Machine-learning estimates, not calculations

surrogate HSE06 gives the Be–Ge complex (Be_i–Ge_Al) in wurtzite aluminum nitride (space group P63mc) (remark: shallow levels aren't counted) a transition level (+1/-1) above E_v of 4.6 eV. ML-HSE06 gives the Cu–vacancy complex (Cu_i–V_Hf) in monoclinic hafnium dioxide (space group P21/c) (remark: shallow levels aren't counted) a triple acceptor level (-2/-3) above E_v of 3.59 eV. surrogate HSE06 predicts that the Sb–Na complex (Sb_Si–Na_Si) in zinc-blende SiGe (space group F-43m) (atomically ordered alloy) has a binding energy ((Na_Si–Sb_Si)^{-1} formed from Na_Si^{-2} + Sb_Si^{+1}, energy released on pairing) of 0.56 eV. ML-HSE06 predicts that the Ta–Re complex (Ta_Zr–Re_Zr) in baddeleyite (zirconium oxide) (remark: shallow levels aren't counted) has a double donor level (+2/+1) above E_v of 3.53 eV. ML-predicted HSE06 predicts that Mo diffusing interstitially in garnet Y3Al5O12 (charge state +1) has a migration barrier of 1.06 eV. ML-predicted HSE06 predicts that the N–Sb complex (N_i–Sb_Ge) in germanium-I has a binding energy ((Sb_Ge–N_i)^{+1} formed from Sb_Ge^{+1} + N_i^{0}, energy released on pairing) of 0.21 eV. ML-predicted HSE06 predicts that the Ca–B complex (Ca_Mg–B_Mg) in cubic MgO (magnesia) (space group Fm-3m) has a binding energy ((B_Mg–Ca_Mg)^{-1} formed from B_Mg^{-1} + Ca_Mg^{0}, energy released on pairing) of 0.48 eV. ML-HSE06 gives the Ta–Sn complex (Ta_Sc–Sn_Sc) in cubic scandium(III) oxide (remark: shallow levels aren't counted) a double acceptor level (-1/-2) below E_c of 0.06 eV.